Estimates, from a fitted model

For each compound: ML-estimated c lattice parameter [ångströms]; ML-estimated highest phonon frequency [cm⁻¹]
EuO₂Mg₁.₉Fe₀.₁ (I4/mmm, tetragonal) = 12.09 493
LaZnSbSe (P4/nmm, tetragonal) = 10.54 202
Ba₄P₂O (I4/mmm, tetragonal) = 18.42 333
TaFe₁.₇₉O₀.₂₁ (P6₃/mmc, hexagonal) = 9.71 439
Ba₃SbCo₃Si₂O₁₄ (P321, trigonal) = 6.04 964
SrMn₂O₈ (P31m, trigonal) = 6.81 967
CsIn₉Pd₂ (P6/mmm, hexagonal) = 4.985 183
GdTi₄ (P4/mbm, tetragonal) = 4.612 245
Sm₁.₃₂Ge₂Mg₁.₆₈ (P4/mbm, tetragonal) = 4.953 283
PrCoSb (P63mc) = 7.70 222
GdFe₀.₇₃₆Se₀.₀₆₄Bi₂.₀₃ (P4/nmm, tetragonal) = 10.00 186
Fe₀.₈₇Co₀.₁₃Pt (P4/mmm, tetragonal) = 5.30 249
Eu₂VS₄ (I4/mmm, tetragonal) = 9.85 360
Rb₂NaTmBr₆ (P4/nbm, tetragonal) = 12.00 209
EuCoGe (P6/mmm) = 6.57 258
Tl₃CrV₂O₈ (P3̄m1, trigonal) = 7.56 935